Rough figures, taken from calculations and perturbed at random

approximate HSE06 gives the Zr-on-Al substitution paired with the C-on-O substitution at nearest-neighbour distance in α-Al2O3 a binding energy with pair and constituents neutral of 3.87 eV.

approximate HSE06 predicts that Al on Zr's site next to Mg on Hf's site in Hf0.5Zr0.5O2 in hafnia's polar orthorhombic form, with Hf and Zr in alternate (001) planes (remark: the host may rearrange around Al_Zr–Mg_Hf(0); Al_Zr–Mg_Hf can rearrange into a lower defect; the host may rearrange around Mg_Hf(0)) has a binding energy (attraction positive) for Al_Zr(0) + Mg_Hf(0) → Al_Zr–Mg_Hf(0) of 1.39 eV.